Surrogate-model predictions for known or invented materials

Q: What does ML-r²SCAN+rVV10 give for a neutral Se vacancy (V_Se) in lithium platinum selenide (Li2Pt3Se4) (space group Fmmm, no. 69) (selenium-rich environment)?
A: The formation enthalpy is 2.51 eV.